A fitted model's guesses for real and hypothetical materials.

## La2Al13Zn13Ga6Pd3 (P2/c)
ML-r2SCAN results
shear modulus of elasticity: 48.3 GPa

## B0.7Tm0.3O0.91N0.39/monolayer MoS2 gate stack
ML-r2SCAN with hybrid band edges results
remark: a learned potential made the glass; this method failed a lab check; 4f levels left out
electron barrier height: 2.86 eV

## Ra6Nb3In5PbO22 (P21/c)
ML-r2SCAN results
high-frequency dielectric constant: 4.83

## crystalline Ti3MoN4 deposited on HfSiO4, with 4.5 interfacial O atoms per nm²
ML-r2SCAN results
remark: a learned potential made the glass
unrelaxed interfacial separation energy per unit area: 2.77 J m-2

## PbLuAuO3 (Cmcm)
ML-r2SCAN results
hole effective mass: 0.88 m_e

## Si3Ni6WO15 (P212121)
ML-r2SCAN+U results
heat of formation: -2.05 eV per atom

## amorphous Ta0.54Si0.46OxNy (N/(N+O) = 0.22)
an ML model of a learned potential results
volumetric mass density: 5.19 g/cm3

## BaZn4Si7HgP12 (C2)
ML-r2SCANh results
remark: without LO-TO splitting
top zone-centre optical mode: 522 cm-1

## Be2PbSnP4 (I-4), (100)-oriented surface
ML-r2SCAN results
DFT-r2SCAN adsorption energy of atomic fluorine: -1.60 eV

## Ti4WC4N (Cmcm), (151)-oriented surface
ML-RPBE results
RPBE adsorption energy of O: -0.22 eV

## Am3TaBi6Cl3O15 (Pmma)
ML-r2SCAN+rVV10 results
free-carrier plasma frequency: 0.51 eV

## junction between β-AlInO3 and β-Ga2O3, (−201) orientation, at the in-plane lattice constant of β-Al0.75Ga1.25O3
an ML model of a dielectric-dependent hybrid with spin–orbit coupling results
remark: this method failed a lab check
conduction band offset of β-Ga2O3 with respect to β-AlInO3: -0.23 eV